ML-r²SCAN+rVV10 gives Au(001) on BaWO4(001) (scheelite structure) (remark: this method failed a lab check) a work of separation of 0.50 J/m2.

ML-r²SCAN+rVV10 gives Zn(0001) on Ga2O3(01−12) (corundum structure) (remark: this method failed a lab check) a work of separation of 0.91 J/m2.

ML-r²SCAN+rVV10 gives Os(0001) in contact with NaCl(001) (remark: this method failed a lab check) a work of separation of 0.45 J/m2.

ML-r²SCAN+rVV10 gives K(110) in contact with SrMoO$_4$(112) (remark: this method failed a lab check) a work of separation of 0.59 J/m2.

ML-r²SCAN+rVV10 predicts that AgMg(110) in contact with BiOCl(001) (remark: this method failed a lab check) has a work of separation of 0.38 J/m2.

ML-r²SCAN+rVV10 gives Co(0001) in contact with NaCl(110) (remark: this method failed a lab check) a work of separation of 0.59 J/m2.

ML-r²SCAN+rVV10 predicts that Nb(110) in contact with TaC(110) (remark: this method failed a lab check) has a work of separation of 5.13 J/m2.

ML-r²SCAN+rVV10 predicts that K(110) in contact with NaTaO$_3$(001) (remark: this method failed a lab check) has a work of separation of 0.67 J/m2.

ML-r²SCAN+rVV10 gives TiN(001) in contact with C54-type TiSi$_2$(111) (remark: this method failed a lab check) a work of separation of 1.44 J/m2.

ML-r²SCAN+rVV10 gives Zn(0001) in contact with CeO$_2$(111) (remark: this method failed a lab check) a work of separation of 0.92 J/m2.

ML-r²SCAN+rVV10 predicts that Nb(110) in contact with diamond-type C(001) (remark: this method failed a lab check) has a work of separation of 4.38 J/m2.

ML-r²SCAN+rVV10 predicts that Re(0001) in contact with SnO$_2$(101) (remark: this method failed a lab check) has a work of separation of 2.68 J/m2.

ML-r²SCAN+rVV10 predicts that Pb(111) in contact with LiF(110) (remark: this method failed a lab check) has a work of separation of 0.32 J/m2.

ML-r²SCAN+rVV10 predicts that CuPd(110) on HfC(001) (rock salt structure) (remark: this method failed a lab check) has a work of separation of 2.85 J/m2.

ML-r²SCAN+rVV10 gives Ir(001) on YPO4(100) (zircon structure) (remark: this method failed a lab check) a work of separation of 1.02 J/m2.

ML-r²SCAN+rVV10 gives TiAl(101) in contact with LaPO$_4$(010) (remark: this method failed a lab check) a work of separation of 0.81 J/m2.